Values estimated by a neural network (not first-principles results):

Calculations on PdAg2F8 (P21/c) with ML-r2SCAN with spin–orbit coupling yield a valence spin splitting of 0.00 meV.